Estimated by a model fitted to DFT

Formula & Theory & Interface separation energy [J/m²] \\
\hline
C2/m Ga4GeO8(001) on R-3m SrNiF6(11-20) & surrogate r2SCAN+rVV10 & 0.9 \\